These calculated values have been blurred a little, so none is exact

Compound, Symmetry, System, Method, Remark, Result
diamond-cubic Ge, Fd3̄m, substitutional As impurity complexed with a substitutional C impurity, approximate DFT-HSE06, -, (+1/0) level relative to the valence band maximum 0.94 eV
InGaZnO₄, P2/m, "Sn dopant on a Ga site complexed with a W dopant on an In site, ordered arrangement of the alloy atoms", approximate DFT-HSE06, Sn_Ga–W_In(+4) can rearrange into a lower defect; Sn_Ga–W_In(+4) may not be converged; W_In(+3) may not be converged, association energy (energy released on pairing) for Fermi energy at the valence band edge -1.05 eV
zircon-type ZrSiO₄, -, P dopant on a Si site complexed with a P dopant on a Si site, approximate DFT-HSE06, some electrons of P_Si–P_Si(-4) may be the host's own; P_Si–P_Si(-4) may not be converged; some electrons of P_Si(-3) may be the host's own, association energy (energy released on pairing) for (P(Si)-P(Si))⁻⁴ formed from P(Si)⁻³ + P(Si)⁻¹ 0.14 eV
α-Al₂O₃, R3̄c, C dopant on an Al site complexed with a native O interstitial, approximate DFT-HSE06, -, association energy (energy released on pairing) for Fermi energy at mid-gap 3.09 eV